Ba2MnRuO6 (R-3m) by ML-r²SCAN+U -> estimated VBM–CBM gap 0.4 eV
Nb12Co3N14 (P6_3/m, hexagonal) by ML-r²SCAN -> estimated VBM–CBM gap 0.0 eV